Machine-learning estimates, not calculations

[ML-estimated r2SCAN+rVV10] film of cubic TmAu(100) on rhombohedral BaSnF6(01-12) (remark: this method failed a lab check: work of separation): work of separation per unit area = 3.21 J/m^2